## Ga$_{0.4375}$Al$_{0.5625}$P/In$_{0.5625}$Al$_{0.1875}$Ga$_{0.25}$P heterojunction, pseudomorphic on GaAs$_{0.5}$P$_{0.5}$(001)
ML-HSE06 with spin–orbit coupling results
remark: this method failed a lab check
conduction-band offset (second layer minus the first layer): 0.29 eV